Estimated by a model fitted to DFT

Cd on Hf's site next to interstitial vanadium (V, which isn't a vacancy) in monoclinic HfO2 (P21/c) was studied in surrogate HSE06 (remark: shallow levels aren't counted), where its transition level above valence band (+2/+1) equals 0.34 eV.

The B–Sr complex (B_In–Sr_Zn) in ZnGaInO4 (P2/m) (ordered alloy) was studied in ML-HSE06, where its binding energy (positive if they attract) (between neutral defects) equals 0.58 eV.

The complex formed by P substituting for N and an interstitial vanadium atom in GaN was studied in ML-predicted HSE06 (remark: shallow levels aren't counted), where its transition level above valence band (+1/0) equals 2.94 eV.

The Be–H complex (Be_i–H_i) in sapphire (Al2O3) was studied in ML-estimated HSE06 (remark: shallow levels aren't counted), where its transition level above valence band (+1/-1) equals 6.99 eV.

Within estimated HSE06, the Ca–Na complex (Ca_Al–Na_Al) in AlN (remark: shallow levels aren't counted) is found to have a transition level above valence band (0/-1) of 1.29 eV.

Within estimated HSE06, the F–O complex (F_C–O_C) in 4H-SiC is found to have a binding energy (positive if they attract) (F_C(+1) + O_C(+2) → F_C–O_C(+3)) of -0.1 eV.

Within ML-HSE06, interstitial Ge (Ge_i) diffusion in rhombohedral AlLaO3 (R-3c) (charge state -2) is found to have a migration barrier of 1.17 eV.

Within estimated HSE06, interstitial F next to interstitial Fe in diamond-cubic Ge (Fd-3m) is found to have a binding energy (positive if they attract) (Fermi level at the conduction band's bottom) of 0.31 eV.

Within ML-HSE06, the Te–Cu complex (Te_Si–Cu_i) in Si (remark: shallow levels aren't counted) is found to have a transition level above valence band (+3/+2) of 0.15 eV.

P on O's site next to interstitial Li in α-quartz SiO2 (P3221) was studied in ML-HSE06, where its binding energy (positive if they attract) (Fermi level at the conduction band's bottom) equals 0.23 eV.

O on N's site next to Zn on B's site in BN (F-43m) was studied in surrogate HSE06, where its binding energy (positive if they attract) (O_N(+1) + Zn_B(-1) → O_N–Zn_B(0)) equals 1.86 eV.

Within estimated HSE06, the N–O complex (N_O–O_i) in monoclinic Ga2O3 (remark: shallow levels aren't counted) is found to have a transition level above valence band (+2/+1) of 1.83 eV.